Estimated by a model fitted to DFT

surrogate HSE predicts that Ag_Zr–C_O in m-zirconia (remark: shallow levels aren't counted) has a transition level below conduction band (0/-1) of 1.55 eV.
ML-HSE predicts that P_O–S_O in quartz (silica) in P3221, no. 154 (remark: shallow levels aren't counted) has a transition level below conduction band (0/-1) of 3.6 eV.
surrogate HSE predicts that Be_Al–Nb_Al in sapphire (alumina) (remark: shallow levels aren't counted) has a transition level below conduction band (+1/0) of 3.82 eV.
ML-predicted HSE gives Cd_Ga–Se_N in wurtzite gallium nitride in P63mc, no. 186 (remark: shallow levels aren't counted) a transition level below conduction band (+1/0) of 3.05 eV.
ML-predicted HSE gives vanadium (V, which isn't a vacancy) on Si's site next to Zn on Si's site in 4H-SiC in P63mc (remark: shallow levels aren't counted) a transition level below conduction band (0/-1) of 2.59 eV.
surrogate HSE gives As_O–Cd_Hf in monoclinic hafnium oxide in P21/c, no. 14 (remark: shallow levels aren't counted) a transition level below conduction band (+5/+3) of 4.72 eV.